Estimates from a network trained on simulations for known or invented materials:

(110)-oriented Ni8Ga2Sc11Ge4 surface (space group Immm); ML-DFT-r2SCAN; surface energy σ 1.5 J m-2
MgMn5O12 (space group C2/m), at 300 K; ML-r2SCAN+U+rVV10; k_L (no isotope scattering) 46 W/(m K)
Cu5La (space group P6/mmm); ML-DFT-HSE06; predicted VBM–CBM gap 0.0 eV
(10-17)-oriented FeMn3Nb2 surface (space group R-3m); ML-DFT-r2SCAN; E_vac − E_F 3.9 eV